Machine-learning estimates, not calculations

## Cu2SnTe3(010) (Imm2)/Cu2CdSiTe4(103) (I-42m) junction
ML-predicted r2SCAN+rVV10 results
remark: this method failed a lab check: work of separation
work of separation: 0.39 J/m²

## TiGe2(010) (Fddd)/Li(100) (Im-3m) junction
ML-predicted r2SCAN+rVV10 results
work of separation: 1.77 J/m²

## V3Ge(100) (Pm-3n)/Nb3Si2(100) (P4/mbm) junction
ML-predicted r2SCAN+rVV10 results
work of separation: 4.53 J/m²

## NbB2(10-11) (P6/mmm)/Ta6S(001) (C2/c) junction
ML-predicted r2SCAN+rVV10 results
work of separation: 3.81 J/m²

## Im-3m Na(100) on P63/mmc WB2(0001)
ML-predicted r2SCAN+rVV10 results
work of separation: 1.51 J/m²

## LaRu2(100) (Fd-3m)/Al(100) (Fm-3m) junction
ML-predicted r2SCAN+rVV10 results
work of separation: 3.68 J/m²

## Mo5Ge3(100) (I4/mcm)/Li(100) (Im-3m) junction
ML-predicted r2SCAN+rVV10 results
work of separation: 2.08 J/m²

## Pm-3m PrHg(111) on F-43m SiGe(110)
ML-predicted r2SCAN+rVV10 results
remark: this method failed a lab check: work of separation
work of separation: 2.26 J/m²